{"formula": "ZrOs/In2AsP(001) metal-semiconductor junction", "xc": "ML-r²SCAN with HSE06 band edges", "remark": "this method failed a lab check", "n-type Schottky barrier height [eV]": -0.15}
{"formula": "ZrZn2/6H-SiC(0001) metal-semiconductor junction", "xc": "ML-r²SCAN with HSE06 band edges", "remark": "this method failed a lab check", "n-type Schottky barrier height [eV]": 0.75}
{"formula": "VCoSi on β-Ga2O3(-201)", "xc": "ML-r²SCAN with HSE06 band edges", "remark": "this method failed a lab check", "n-type Schottky barrier height [eV]": -0.03}
{"formula": "Sn on 6H-SiC(0001)", "xc": "ML-r²SCAN with HSE06 band edges", "remark": "this method failed a lab check", "n-type Schottky barrier height [eV]": 0.96}
{"formula": "Au3Cu/InAlAs2(110) metal-semiconductor junction", "xc": "ML-r²SCAN with HSE06 band edges", "remark": "this method failed a lab check", "n-type Schottky barrier height [eV]": 0.73}
{"formula": "NbB on GaSb(110)", "xc": "ML-r²SCAN with HSE06 band edges", "remark": "this method failed a lab check", "n-type Schottky barrier height [eV]": 0.31}
{"formula": "Co2Si/Si(001) metal-semiconductor junction, with Pt segregated at the interface", "xc": "ML-r²SCAN with HSE06 band edges", "remark": "this method failed a lab check", "n-type Schottky barrier height [eV]": 0.71}
{"formula": "V3Pd/N-terminated diamond(111) metal-semiconductor junction", "xc": "ML-r²SCAN with HSE06 band edges", "remark": "this method failed a lab check", "n-type Schottky barrier height [eV]": 1.77}
{"formula": "C49-TiSi2/β-Ga2O3(100) metal-semiconductor junction", "xc": "ML-r²SCAN with HSE06 band edges", "remark": "this method failed a lab check", "n-type Schottky barrier height [eV]": 0.19}
{"formula": "LaTe/ZnTe(110) metal-semiconductor junction", "xc": "ML-r²SCAN with HSE06 band edges", "remark": "this method failed a lab check", "n-type Schottky barrier height [eV]": 0.90}
{"formula": "BaSi6/Si(110) metal-semiconductor junction, with Au segregated at the interface", "xc": "ML-r²SCAN with HSE06 band edges", "remark": "this method failed a lab check", "n-type Schottky barrier height [eV]": 0.62}
{"formula": "AuGa2/CdTe(001) metal-semiconductor junction", "xc": "ML-r²SCAN with HSE06 band edges", "remark": "this method failed a lab check", "n-type Schottky barrier height [eV]": 0.33}
{"formula": "PdBi2/Si(111) metal-semiconductor junction, with Li segregated at the interface", "xc": "ML-r²SCAN with HSE06 band edges", "remark": "this method failed a lab check", "n-type Schottky barrier height [eV]": 0.57}
{"formula": "V3Pd/6H-SiC(000-1) metal-semiconductor junction", "xc": "ML-r²SCAN with HSE06 band edges", "remark": "this method failed a lab check", "n-type Schottky barrier height [eV]": 1.04}
{"formula": "Ti4P3/In2AsP(110) metal-semiconductor junction", "xc": "ML-r²SCAN with HSE06 band edges", "remark": "this method failed a lab check", "n-type Schottky barrier height [eV]": -0.09}
{"formula": "BaSi6/Si(110) metal-semiconductor junction", "xc": "ML-r²SCAN with HSE06 band edges", "remark": "this method failed a lab check", "n-type Schottky barrier height [eV]": 0.66}